Calculated results with some random noise added

At the approximate HSE06 level, interstitial N in monoclinic HfO2 (remark: N_i(-3) can rearrange into a lower defect; the host may rearrange around N_i(-3); N_i can rearrange into a lower defect) shows a -1/-3 charge-state transition energy above the VBM of 4.61 eV.